Estimates, from a fitted model

Columns: ML-estimated coefficient of thermal conductivity [W/(m K)]; ML-estimated Young's modulus [GPa]; ML-estimated formation energy [eV/atom]
Sr3Bi1.06N0.8924S0.0776O0.05: 1.28 83 -1.10
NaHg2BrO2: 1.05 37.6 -0.91
RbTeP: 1.10 25.1 -0.62
Cs0.2K0.8Br: 1.78 18.4 -2.04
Na2ReF6: 1.64 43.6 -2.65
Mg0.94Y0.06Hg: 35.5 60 -0.27
MnSI3: 1.09 21.1 -0.38
KNdTi2O6: 2.39 224 -3.33
K3CaZn5As5: 1.69 63 -0.62
Lu2Ni2Pb (P4/mbm): 24.1 98 -0.53
Rb2TiTeO6: 2.47 138 -2.18
ScBS3 (R-3c, rhombohedral): 6.2 87 -1.33
Ca3Ga4Sb6: 2.23 62 -0.59
CsInS (Cmc21, orthorhombic): 0.64 23.3 -0.90
Zn0.6Fe0.4S: 4.06 77 -0.81
Sr2CuIO2: 2.15 51 -2.23
SeZnBi: 1.74 42.7 -0.43
Yb8Si3Sb5: 1.35 77 -0.97
SrCuPb2O4: 2.04 86 -1.56
Sc5Ir2In4 (Pbam): 17.5 127 -0.77
Sm2Cu2Sn: 13.1 96 -0.53
Ni2SeO3F2: 3.35 108 -1.51
SiAl2Te4 (I-42m, tetragonal): 1.61 34.8 -0.47
Tl1.8Ag0.2O3 (Ia-3, cubic): 2.52 92 -0.77